- potassium phthalimide in P3m1, No. 156: ML-DFT-r2SCAN refr. index 1.71
- HgZnAs$_4$ in C2, No. 5: ML-r2SCANh, of the electrons alone, at long wavelengths refr. index 3.59
- KFeTe$_2$ in C2/c, No. 15: ML-DFT-HSE06 refr. index 2.63
- Na3AlO3 in Pm-3m: ML-r2SCANh, of the electrons alone, at long wavelengths refr. index 1.555
- Ba2InSbO6 in C2/m: ML-DFT-HSE06 refr. index 1.99
- SrAg$_2$MnV$_2$O$_8$ in P$\bar{3}$, No. 147: ML-r2SCAN+U and HSE06 refr. index 2.06
- Cs$_4$RbYSiH$_{12}$ in R3, No. 146: ML-DFT-r2SCAN refr. index 1.74
- SrScAlTiO6 in R3: ML-DFT-HSE06 refr. index 2.02
- LuMnSi3C3O4 in P-1: ML-r2SCAN+U and HSE06 refr. index 2.23
- Zr$_3$Ni$_4$As$_4$ in I$\bar{4}$2m, No. 121: ML-DFT-HSE06 refr. index 3.98
- ringwoodite (magnesium orthosilicate): ML-DFT-r2SCAN refr. index 1.70
- BaCa$_2$MnSe$_4$ in Cmcm, No. 63: ML-DFT-HSE06 refr. index 2.27
- scandium(III) telluride in Imm2, No. 44: ML-r2SCAN and r2SCAN+rVV10 refr. index 3.31
- MgMn$_2$PbO$_6$ in Fmmm, No. 69: ML-r2SCAN+U and HSE06 refr. index 2.38
- Gd$_2$BeO$_4$ in C2/m, No. 12: ML-DFT-HSE06 refr. index 1.93
- Y(SeO3)F in P21/m: ML-DFT-r2SCAN refr. index 1.668
- Ca$_3$Fe$_3$N$_5$ in P2$_1$, No. 4: ML-DFT-HSE06 refr. index 2.68
- AgGa$_3$As$_2$Se$_2$ in C2, No. 5: ML-r2SCAN and r2SCAN+rVV10 refr. index 3.19
- CaCuSeF in P4/nmm, No. 129: ML-DFT-HSE06 refr. index 2.27
- K$_2$RbTaO$_4$ in R$\bar{3}$, No. 148: ML-PBE0, of the electrons alone, at long wavelengths refr. index 1.558
- Na$_4$InAg$_3$PbF$_{14}$ in Imm2, No. 44: ML-DFT-HSE06 refr. index 1.565
- La$_2$Zn(SO$_4$)$_2$(TiO$_3$)$_2$ in P$\bar{1}$, No. 2: ML-DFT-r2SCAN refr. index 1.93
- FeZrTaO$_6$ in P4$_2$nm, No. 102: ML-DFT-HSE06 refr. index 2.22
- calcium indate in Imma, No. 74: ML-DFT-r2SCAN refr. index 1.99